ML estimates for real and hypothetical materials (not calculations)

CaGe2P2 [R-3m]
functional: ML-r2SCAN+rVV10
shear modulus G: 49 GPa

Zr3Ge3Sb2P [P4/nmm]
functional: ML-r2SCAN
shear modulus G: 71 GPa

RbLiCd3O4 (rubidium lithium cadmium oxide) [Cm]
functional: ML-r2SCAN
shear modulus G: 22.6 GPa

Na3LiSr2Bi2O [Immm]
functional: ML-r2SCAN+rVV10
shear modulus G: 27.9 GPa

Cu2TiS3 (copper titanium sulfide) [C2/m]
functional: ML-r2SCAN+U
shear modulus G: 31.5 GPa

bismuth(III) telluride [C2/m]
functional: ML-r2SCAN+D4
shear modulus G: 13.0 GPa

CaTi2SnO6 [Amm2]
functional: ML-r2SCAN
shear modulus G: 48.5 GPa

potassium nonahydridorhenate(VII) [P-62m]
functional: ML-r2SCAN
shear modulus G: 9.9 GPa

Hg9(AsO4)4 [R3c]
functional: ML-r2SCAN
shear modulus G: 16.1 GPa

KTl8SbTe6 [I4/m]
functional: ML-r2SCAN+rVV10
shear modulus G: 14.8 GPa

intermetallic Ba6RhPd2 [Pnnm]
functional: ML-r2SCAN
shear modulus G: 7.9 GPa

YW3N [P4/nmm]
functional: ML-r2SCAN
shear modulus G: 121 GPa

Ca2Ga2S5 [P-3m1]
functional: ML-r2SCAN+rVV10
shear modulus G: 23.0 GPa

Mg2W3N5 (magnesium tungsten nitride) [R-3m]
functional: ML-r2SCAN
shear modulus G: 202 GPa

CaBi6O4(AsO4)4 [P-1]
functional: ML-r2SCAN
shear modulus G: 36.0 GPa

Ti3NbCo4Ge7 (titanium niobium cobalt germanide) [I4/mmm]
functional: ML-PBEsol
shear modulus G: 95 GPa